Estimated by a model fitted to DFT

compound & method & remark & work of separation [J m-2] \\
\hline
RuB$_2$(001)/fcc Co(111) & ML-r2SCAN+rVV10 & - & 3 \\
Gd$_2$BiO$_2$(103)/PtIn$_2$(111) & ML-r2SCAN+rVV10 & - & 1 \\
MnPt(110)/HfTe$_5$(010) & ML-r2SCAN+rVV10 & - & 1.1 \\
CoSi$_2$(110)/HfN(100) & ML-r2SCAN+rVV10 & - & 2.7 \\
Pm-3m NiAl(110) on I4122 CdAs2(100) & ML-r2SCAN+rVV10 & this method failed a lab check: work of separation & 1.4 \\
Ca$_3$V$_2$O$_8$(11$\bar{2}$)/InGaN$_2$(110) [wurtzite (10-10)] & ML-r2SCAN+rVV10 & - & 1.1 \\
tungsten carbide-type TaN(10$\bar{1}$0) covered by K(110) & ML-r2SCAN+rVV10 & this method has passed no lab check, and failed one on pairs that react & 1.2 \\
PdCoO$_2$(01$\bar{1}$5)/NaF(100) & ML-r2SCAN+rVV10 & this method failed a lab check: work of separation & 0.5 \\